According to an ML model of the study of a defect (r2SCAN+rVV10, against HSE06's band edges), the H_i defect in AgNa4Cl5 (Immm, #71) (remark: further charges may be stable) has an energy of formation of the defect with the Fermi energy at the gap centre, in the growth limit that favours it of 2.4 eV.
According to ML-r2SCAN+rVV10 with HSE06 band edges, the As_S defect in Sb2S3 (P-1, #2) (growth conditions most conducive to defect formation) (remark: further charges may be stable) has a ΔH_f (E_F = E_VBM + E_g/2) of 1.0 eV.
At the ML-r2SCAN+rVV10 with HSE06 band edges level, the P_S defect in Sn2S3 (Pnma, #62) (growth conditions most conducive to defect formation) (remark: further charges may be stable) shows a ΔH_f (E_F = E_VBM + E_g/2) of 0.8 eV.
According to ML-r2SCAN with HSE06 band edges, the V_Li defect in GaZn3LiS5 (P1, #1) (growth conditions most conducive to defect formation) (remark: further charges may be stable) has a ΔH_f (E_F = E_VBM + E_g/2) of 0.2 eV.
According to ML-r2SCAN with HSE06 band edges, Li on Mg's site in MgS (F-43m) (in the growth that favours it most) (remark: further charges may be stable) has a ΔH_f (E_F = E_VBM + E_g/2) of 0.3 eV.
According to an ML model of the study of a defect (r2SCAN+rVV10, against HSE06's band edges), the H_i defect in Y2Sr3P4 (Pnma, #62) (remark: further charges may be stable) has an energy of formation of the defect with the Fermi energy at the gap centre, in the growth limit that favours it of 0.7 eV.
According to ML-r2SCAN+rVV10 with HSE06 band edges, the Co_Sb defect in In2GaSb3 (Cc, #9) (growth conditions most conducive to defect formation) (remark: further charges may be stable) has a ΔH_f (E_F = E_VBM + E_g/2) of 2.1 eV.
According to an ML model of the study of a defect (r2SCAN, against HSE06's band edges), the Al_Ni defect in GaNi2KO6 (P-31m, #162) (remark: further charges may be stable) has an energy of formation of the defect with the Fermi energy at the gap centre, in the growth limit that favours it of 1.5 eV.